Values estimated by a neural network (not first-principles results)

Au2S5W [Pbam]; ML-DFT-r2SCAN; ε$_{1}$ at 633 nm: 8
Sc$_{4}$PtAu$_{3}$ [Pmmm]; ML-DFT-r2SCAN; ε$_{1}$ at 633 nm: -4
Zr$_{2}$NbPd [P4/mmm]; ML-DFT-r2SCAN; ε$_{1}$ at 633 nm: -9
Y$_{2}$CuAu$_{4}$Sn$_{3}$ [P$\bar{4}$2c]; ML-DFT-r2SCAN; ε$_{1}$ at 633 nm: 0
ScMnPt$_{2}$Cu$_{2}$Al$_{2}$ [P$\bar{4}$m2]; ML-DFT-r2SCAN; ε$_{1}$ at 633 nm: -3
Cu2GaGe [P21/m]; ML-DFT-r2SCAN; ε$_{1}$ at 633 nm: -17
Sc$_{4}$Bi$_{2}$PSe [P2/m]; ML-DFT-r2SCAN; ε$_{1}$ at 633 nm: 7
Pd4Pt3Ni [C2/m]; ML-DFT-r2SCAN; ε$_{1}$ at 633 nm: -19
Li3Ca2 [R-3m]; ML-DFT-r2SCAN; ε$_{1}$ at 633 nm: -10
VGaMg$_{2}$ [I4/mmm]; ML-DFT-r2SCAN; ε$_{1}$ at 633 nm: 8
CaPt$_{2}$Ir [R$\bar{3}$m]; ML-DFT-r2SCAN; ε$_{1}$ at 633 nm: -11
Y$_{2}$In$_{12}$Si$_{7}$ [P$\bar{6}$]; ML-DFT-r2SCAN; ε$_{1}$ at 633 nm: -18
Ti$_{2}$CrC$_{3}$ [P$\bar{6}$]; ML-DFT-r2SCAN; ε$_{1}$ at 633 nm: 9
Sr$_{14}$Ca$_{23}$Pd$_{33}$Pt$_{5}$ [P2$_{1}$/m]; ML-DFT-r2SCAN; ε$_{1}$ at 633 nm: -5
Na$_{3}$Li$_{3}$AlAg$_{6}$Sn$_{7}$ [P$\bar{3}$m1]; ML-DFT-r2SCAN; ε$_{1}$ at 633 nm: -1
ZrPdIn [I4mm]; ML-DFT-r2SCAN; ε$_{1}$ at 633 nm: 5
Sr$_{2}$GaAu$_{4}$Sn$_{3}$ [Cmce]; ML-DFT-r2SCAN; ε$_{1}$ at 633 nm: -8
Ba$_{2}$Al$_{9}$Zn$_{9}$Pt$_{2}$ [C2/m]; ML-DFT-r2SCAN; ε$_{1}$ at 633 nm: -10
Ni$_{6}$AuW$_{2}$ [P4$_{2}$/mnm]; ML-DFT-r2SCAN; ε$_{1}$ at 633 nm: 0
MgCu$_{5}$Rh$_{2}$ [I4/mmm]; ML-DFT-r2SCAN; ε$_{1}$ at 633 nm: -9
La$_{2}$PtGa$_{3}$ [Pmm2]; ML-DFT-r2SCAN; ε$_{1}$ at 633 nm: -2
Ag$_{5}$Au$_{4}$ [P$\bar{1}$]; ML-DFT-r2SCAN; ε$_{1}$ at 633 nm: -15
Ba$_{5}$Pd$_{2}$Au [I4/mcm]; ML-DFT-r2SCAN; ε$_{1}$ at 633 nm: -4
Ba3Rh7Ni2 [R-3m]; ML-DFT-r2SCAN; ε$_{1}$ at 633 nm: -9